Properties predicted by machine learning for materials that may not exist.

| Compound | Symmetry | Case | Functional | Remark | Result |
|---|---|---|---|---|---|
| barium yttrium chromium oxide BaYCr2O8 | C2, monoclinic | (001) face | ML-r²SCAN | - | γ_surf 0.5 J/m^2 |
| ordered K1.5Li0.5SeO4 | P-3m1, trigonal | V_{O} center | ML-r²SCAN with HSE06 band edges | further charges may be stable | ε(+/0) − Ev 1.5 eV |
| Hf-Al-Zr-Si-O-N glass (cation ratio Hf:Al:Zr:Si = 54:22:16:8, N/(N+O) = 0.23) | - | - | ML-r²SCAN+rVV10 | a learned potential made the glass | ΔE_form -3.1 eV per atom |
| cubic LaRh2(110) deposited on monoclinic GdTaO4(010) | - | - | ML-r²SCAN+rVV10 | this method failed a lab check | work per unit area to separate the interface into two free surfaces 1.4 J/m^2 |
| tohdite (Al5HO8) | - | (10-11) face | an ML model of the study of adsorption in HSE06 (starting from r²SCAN's structures) | - | hybrid-DFT (HSE06) adsorption energy for *O 1.8 eV |
| iridium monoboride (IrB) | Cmcm, orthorhombic | (130) face | an ML model of the study of adsorption in HSE06+D4 (starting from r²SCAN's structures) | - | HSE06+D4 adsorption energy of hydrogen -0.7 eV |
| amorphous Ge10Te90 | - | - | ML-r²SCAN+D3 | a learned potential made the glass | energy of formation per atom 0.1 eV per atom |
| cobalt platinum telluride Co2PtTe4 | Fd-3m, cubic | (100) face | ML-r²SCAN | - | vacuum work function 4.8 eV |